Estimated by a model fitted to DFT

Compound	Symmetry	System	Method	Remark	Result
polar orthorhombic HfO2	Pca21	Ca on the Hf sublattice with the C-on-O substitution as its nearest neighbour	ML-predicted HSE06	shallow levels aren't counted	ε(+4/+2) above the valence band maximum 2.91 eV
α-quartz SiO2	-	complex of Na replacing a Si atom and a Na atom at an interstitial site	ML-HSE06	shallow levels aren't counted	+2/+1 charge-state transition energy above the VBM 0.43 eV
wurtzite AlN	-	Fe occupying one Al site with the H_i defect as its nearest neighbour	estimated HSE06	shallow levels aren't counted	energy of the -1/-2 transition above the valence band top 4.19 eV
bixbyite Y2O3	-	Be on Y's site next to a vacancy of Y	estimated HSE06	shallow levels aren't counted	-1/-2 charge-state transition energy above the VBM 2.05 eV
HfZrO4	Pc	nearest-neighbour pair of the Ti-on-Hf substitution and one N atom in an interstitial position, an ordered alloy	estimated HSE06	shallow levels aren't counted	transition level above valence band (+1/-1) 2.65 eV
rhombohedral perovskite LaAlO3	-	Y at a La site beside substitutional Mg on the Al sublattice	ML-HSE06	shallow levels aren't counted	0/-1 charge-state transition energy above the VBM 0.36 eV
cubic In2O3	-	complex of the F interstitial and interstitial Fe at nearest-neighbour separation	ML-HSE06	shallow levels aren't counted	transition level for +1/0 relative to the VBM 2.24 eV
hexagonal La2O3	-	nearest-neighbour configuration of a single Te atom replacing O and the Br-on-O substitution	estimated HSE06	shallow levels aren't counted	+1/-1 charge-state transition energy above the VBM 4.59 eV
α-Al2O3	-	Fe_Al-Si_Al pair	ML-estimated HSE06	shallow levels aren't counted	ε(-2/-3) above the valence band maximum 7.77 eV
monoclinic ZrO2	-	Mg at a Zr site beside an In_Zr substitution	ML-HSE06	shallow levels aren't counted	transition level above valence band (-1/-3) 1.73 eV
zinc-blende GaAs	-	complex of an I atom occupying an As site and an extra, interstitial O atom	ML-predicted HSE06	shallow levels aren't counted	ε(+2/0) − E_V 1.22 eV
wurtzite GaN	P63mc	single Co interstitial and one P atom in place of a host N atom side by side	ML-predicted HSE06	shallow levels aren't counted	transition level for +2/+1 relative to the VBM 1.44 eV
2H-MoS2	P63/mmc	As on Mo's site next to a vacancy of Mo	estimated HSE06	shallow levels aren't counted	ε(0/-1) − E_V 0.27 eV
rutile SnO2	P42/mnm	single Si atom replacing O directly beside B at a site normally held by Sn	ML-predicted HSE06	shallow levels aren't counted	+3/+1 thermodynamic level (from VBM) 2.1 eV
wurtzite ZnO	P63mc	one F atom in an interstitial position immediately neighbouring Br at a site normally held by O	ML-estimated HSE06	shallow levels aren't counted	E(+1/0) − E_VBM 0.12 eV
hafnon, HfSiO4	-	single N atom replacing O adjacent to a single Ni interstitial	ML-predicted HSE06	shallow levels aren't counted	location of ε(+7/+3) above the valence band edge 0.19 eV